A fitted model's guesses for known or invented materials (not simulated directly).

* HfWPt6 (P4/mmm): ML-r2SCAN elastic constant (C33) 365 GPa
* Al2ZnTi (P4/mmm): ML-r2SCAN elastic constant (C33) 222 GPa
* Au3Ir2Mo3FeTi6 (Pmm2): ML-r2SCAN elastic constant (C33) 313 GPa
* W2IrLa (P-1): ML-r2SCAN elastic constant (C33) 251 GPa
* Al3PtTa2 (P6_3/mmc): ML-r2SCAN elastic constant (C33) 380 GPa
* Al2Zn4MgBa (R-3m): ML-r2SCAN elastic constant (C33) 86 GPa
* Ag6LaBa2 (P6/mmm): ML-r2SCAN elastic constant (C33) 41 GPa
* WSc (Amm2): ML-r2SCAN elastic constant (C33) 187 GPa
* Gd7O12 (I-4m2): ML-r2SCAN elastic constant (C33) 193 GPa
* Pt6ZnSc (P4/mmm): ML-r2SCAN elastic constant (C33) 307 GPa
* ScSrO2F (P2_1/m): ML-r2SCAN elastic constant (C33) 130 GPa
* Ta2AgO6 (C2/m): ML-r2SCAN elastic constant (C33) 167 GPa
* V2NiSrO7 (P-1): ML-r²SCAN+U elastic constant (C33) 134 GPa
* TiY6SmSiB2 (P4/nmm): ML-r2SCAN elastic constant (C33) 109 GPa
* ZrAg2BaF8 (P2/m): ML-r2SCAN elastic constant (C33) 68 GPa
* Ta3Rh4La2Si (P-4m2): ML-r2SCAN elastic constant (C33) 194 GPa
* Cr3Ir3Hf2 (Pmmm): ML-r2SCAN elastic constant (C33) 300 GPa
* V5WTa4 (P4/mmm): ML-r2SCAN elastic constant (C33) 284 GPa
* SnKFrS3 (C2/m): ML-r²SCAN+rVV10 elastic constant (C33) 37 GPa
* Pt7AlSc12Zr16 (P4/nbm): ML-r2SCAN elastic constant (C33) 140 GPa
* Fe3Co24S40 (Cm): ML-r2SCAN elastic constant (C33) 192 GPa
* RuNiLa6 (C2/m): ML-r²SCAN+rVV10 elastic constant (C33) 47 GPa
* Ti3Hf2Ge4 (P2_1/c): ML-r2SCAN elastic constant (C33) 271 GPa
* Cr7ZnZr11Sb15 (P-3m1): ML-r2SCAN elastic constant (C33) 163 GPa
* Sn3H3NOS2 (C2/c): ML-r²SCAN+rVV10 elastic constant (C33) 40 GPa
* SrGe6N8 (Imm2): ML-r2SCAN elastic constant (C33) 249 GPa
* Co12Ca2P7 (P-6): ML-r2SCAN elastic constant (C33) 313 GPa
* Hf4Zr3Ge3C4 (Cmmm): ML-r2SCAN elastic constant (C33) 308 GPa
* Zn5NbSc6 (Immm): ML-r2SCAN elastic constant (C33) 143 GPa
* ordered TmMg0.25Zn0.75Al0.25Ga0.75 (P-62m): ML-r2SCAN elastic constant (C33) 125 GPa
* Hf4GaSi3 (Pmm2): ML-r2SCAN elastic constant (C33) 281 GPa
* Sn16Mg16TmLa7 (P4/mmm): ML-r2SCAN elastic constant (C33) 95 GPa